Predictions of a model fitted to DFT for materials that may not exist.

In<sub>2</sub>SnBi<sub>6</sub>Pd<sub>15</sub> [P4/mmm] | ML-DFT-r2SCAN | reflectivity at 550 nm 63.4 %